Estimates, from a fitted model

Each compound, then its ML-estimated bandgap [eV]
Pbca Pd0.92Pt0.08Se2, 0.53
MgIrBr5, 2.11
Cmcm EuTaCuO3, 1.11
PtSSb0.01Sn0.99, 0.81
Li₀.₅₆Ag₀.₄₄GaSe₂, 2.32
Ge6Te10Pb, 0.62
Mn₂In₀.₀₂Bi₀.₉₈O₄, 1.64
Ho4Se3O4, 1.86
La₂CrS₀.₆O₅.₄, 2.62
Mn₃O₄Yb₄, 0.54
C2/m FInTe, 1.66
R-3m In2Se2.25S0.75, 1.63
R-3m Bi₂MgSe₄, 0.58
BiO₆Sr₂Ta, 3.02
P2₁/c Ir₈.₄C₃.₆H₉S, 1.66
Na₂Sm₁.₉₅Ba₀.₀₅Ti₃O₁₀, 3.41
Co₃IPS₄, 1.49
O0.3N0.7, 4.71
BN₀.₈₆S₀.₁₄, 4.77
In₀.₉₇Ga₁.₀₃O₃, 3.41
Cd₄RbTe₁₂Y₅, 1.41
Na₀.₇₅Tl₂.₂₅CuSnSe₄, 1.13
Li₂In₂SiTe₀.₃Se₅.₇, 2.47
KAl₀.₂₅Sm₀.₇₅GeSe₄, 2.17
Pnma GeO0.05Se0.95, 1.22
Tl₀.₉₇In₀.₉Sn₀.₀₃Se₂, 1.41
P2₁ ErKP₂S₆, 3.02
Sr₁.₅₁₄Cd₀.₂₅H₂.₅₂₉I, 3.20
Ni₀.₈₉Zn₀.₁₁Fe₂O₄, 2.01
MgNiO₄Si, 4.86
K₂O₁₁S₂W₂, 3.94
Al₁.₉₉Cu₀.₀₁Se₂.₉₉, 3.05